Rough figures, taken from calculations and perturbed at random

According to approximate HSE06, W on Hf's site next to Y on Hf's site in monoclinic HfO2 (P21/c) has an E(-2/-1) - E<sub>VBM</sub> of 5.32 eV.